Y2GaTc4GeC15 (I4/mmm)
functional: ML-r2SCAN meta-GGA
interband contribution to ε2 at 1 eV: 12.1

Sr2CaMg2ZnO6 (P4/mmm)
functional: ML-r2SCAN meta-GGA
first-moment Debye temperature: 585 K

SrAgAs (I41md)
functional: ML-r2SCAN+rVV10
ρλ: 300 ×10⁻¹⁶ Ω m²

Ru7Ir3O20 (P3m1)
functional: ML-r2SCAN meta-GGA
highest magnetic moment on any atom: 0.74 μ_B

Pt2Si3 (Pnma)
functional: ML-r2SCAN meta-GGA
R at λ = 633 nm: 48.0 %

barium tetragermanate (P321)
functional: ML-r2SCAN meta-GGA
c-axis electron effective mass: 0.37 m₀

Mg4Ti6V2Fe3Pt9 (R-3)
functional: ML-r2SCAN meta-GGA
Poisson's ratio ν: 0.311

FeLiSi (P4/nmm)
functional: ML-r2SCAN meta-GGA
unsigned degree of spin polarisation at EF: 0.3 %

Cu2GeAs2 (P-3m1)
functional: ML-r2SCAN+rVV10
DOS at EF: 0.333 per eV per atom

GdCrSbO6 (Cc), at 300 K
functional: ML-r2SCAN+U
4ph percentage of the scattering rate of heat-carrying modes: 3.01

AlIn2GaSb4 (I-4m2)
functional: ML-r2SCAN+rVV10
crystal binding energy relative to isolated atoms: 3.08 eV per atom

Y6NiSn2S14 (P3)
functional: ML-r2SCAN meta-GGA
splitting between the lowest CB and the next like-spin CB: 0.01 eV